According to ML-r2SCAN+U, InFeNi$_{11}$HgO$_{15}$ (Pm, No. 6) (remark: without LO-TO splitting) has a highest optical phonon frequency at Γ of 607 cm⁻¹.

According to ML-DFT (r2SCAN), Nb$_{4}$Zn$_{4}$Si$_{7}$ (I4/mmm, No. 139) (remark: without LO-TO splitting) has a highest optical phonon frequency at Γ of 414 cm⁻¹.

According to ML-r2SCAN+U, double perovskite La$_{2}$NiIrO$_{6}$ (remark: without LO-TO splitting) has a highest optical phonon frequency at Γ of 655 cm⁻¹.

According to ML-r2SCAN+U, Ti$_{2}$Fe(PO$_{4}$)$_{3}$ (C2/c, No. 15) (remark: without LO-TO splitting) has a highest optical phonon frequency at Γ of 1181 cm⁻¹.

According to ML-r2SCAN+rVV10, Sr$_{3}$Al$_{2}$P$_{4}$ (Pnma, No. 62) (remark: without LO-TO splitting) has a highest optical phonon frequency at Γ of 433 cm⁻¹.

According to ML-DFT (r2SCAN), Al2SbAs (P-4m2) (remark: without LO-TO splitting) has a highest optical phonon frequency at Γ of 360 cm⁻¹.

At the ML-DFT (r2SCAN) level, Zn$_{2}$(SbO$_{4}$)(OH) (P-1, No. 2) (remark: without LO-TO splitting) shows a highest optical phonon frequency at Γ of 3692 cm⁻¹.

According to ML-r2SCANh, LiTiOF$_{3}$ (Cmc2$_{1}$, No. 36) (remark: without LO-TO splitting) has a highest optical phonon frequency at Γ of 869 cm⁻¹.

At the ML-DFT (r2SCAN) level, BaPtIrO$_{6}$ (P312, No. 149) (remark: without LO-TO splitting) shows a highest optical phonon frequency at Γ of 676 cm⁻¹.

According to ML-DFT (r2SCAN), Ba2Gd2CuBi2O12 (Imma) (remark: without LO-TO splitting) has a highest optical phonon frequency at Γ of 666 cm⁻¹.

At the ML-DFT (r2SCAN) level, Pb$_{7}$Zr$_{3}$O$_{20}$ (Cmmm, No. 65) (remark: without LO-TO splitting) shows a highest optical phonon frequency at Γ of 706 cm⁻¹.

At the ML-DFT (r2SCAN) level, C$_{6}$H$_{12}$N$_{2}$O$_{2}$S (P-1, No. 2) (remark: without LO-TO splitting) shows a highest optical phonon frequency at Γ of 3308 cm⁻¹.

At the ML-r2SCANh level, BAl$_{2}$Sb$_{3}$ (Cc, No. 9) (remark: without LO-TO splitting) shows a highest optical phonon frequency at Γ of 553 cm⁻¹.

According to ML-r2SCAN+rVV10, Cs3AsTe3 (R3m) (remark: without LO-TO splitting) has a highest optical phonon frequency at Γ of 191 cm⁻¹.

At the ML-DFT (r2SCAN) level, CaAs$_{4}$O$_{10}$ (Cc, No. 9) (remark: without LO-TO splitting) shows a highest optical phonon frequency at Γ of 969 cm⁻¹.

According to ML-r2SCAN+rVV10, NbOBr3 (Aem2) (remark: without LO-TO splitting) has a highest optical phonon frequency at Γ of 646 cm⁻¹.

According to ML-r2SCAN+U, KFe$_{2}$Mo$_{3}$O$_{12}$ (P-1, No. 2) (remark: without LO-TO splitting) has a highest optical phonon frequency at Γ of 964 cm⁻¹.

At the ML-DFT (r2SCAN) level, Y$_{6}$HfCu$_{6}$SiGe$_{10}$ (Cmm2, No. 35) (remark: without LO-TO splitting) shows a highest optical phonon frequency at Γ of 310 cm⁻¹.

At the ML-DFT (r2SCAN) level, CuPoF$_{6}$ (P-1, No. 2) (remark: without LO-TO splitting) shows a highest optical phonon frequency at Γ of 524 cm⁻¹.

At the ML-r2SCAN0 level, RbAmO$_{3}$ (P3$_{1}$, No. 144) (remark: without LO-TO splitting) shows a highest optical phonon frequency at Γ of 696 cm⁻¹.

According to ML-DFT (r2SCAN), Mg$_{6}$V$_{3}$Ga$_{2}$Ge$_{6}$N$_{19}$ (P1, No. 1) (remark: without LO-TO splitting) has a highest optical phonon frequency at Γ of 869 cm⁻¹.

At the ML-PBE0 level, GdAl(BO3)2 (R-3) (remark: without LO-TO splitting) shows a highest optical phonon frequency at Γ of 1299 cm⁻¹.

According to ML-DFT (r2SCAN), TlSb$_{4}$F$_{13}$ (I-4, No. 82) (remark: without LO-TO splitting) has a highest optical phonon frequency at Γ of 568 cm⁻¹.

At the ML-DFT (r2SCAN) level, CaIn$_{9}$Cu$_{14}$Si$_{14}$ (Pm-3m, No. 221) (remark: without LO-TO splitting) shows a highest optical phonon frequency at Γ of 364 cm⁻¹.

At the ML-DFT (r2SCAN) level, La9In5S21 (R3) (remark: without LO-TO splitting) shows a highest optical phonon frequency at Γ of 348 cm⁻¹.

According to ML-r2SCANh, LuNb3O6 (P6322) (remark: without LO-TO splitting) has a highest optical phonon frequency at Γ of 723 cm⁻¹.

At the ML-DFT (r2SCAN) level, CuPtO$_{4}$ (P-1, No. 2) (remark: without LO-TO splitting) shows a highest optical phonon frequency at Γ of 719 cm⁻¹.

According to ML-r2SCAN+rVV10, Zn$_{3}$IO$_{5}$F$_{3}$ (Cmmm, No. 65) (remark: without LO-TO splitting) has a highest optical phonon frequency at Γ of 798 cm⁻¹.

According to ML-DFT (r2SCAN), ClP2RuO6 (R3) (remark: without LO-TO splitting) has a highest optical phonon frequency at Γ of 1201 cm⁻¹.

According to ML-r2SCAN+rVV10, GaNbTe$_{3}$ (P2$_{1}$/m, No. 11) (remark: without LO-TO splitting) has a highest optical phonon frequency at Γ of 262 cm⁻¹.

According to ML-DFT (r2SCAN), CoRhO3 (R-3) (remark: without LO-TO splitting) has a highest optical phonon frequency at Γ of 631 cm⁻¹.

At the ML-DFT (r2SCAN) level, SrNb3S6 (P63/mcm) (remark: without LO-TO splitting) shows a highest optical phonon frequency at Γ of 395 cm⁻¹.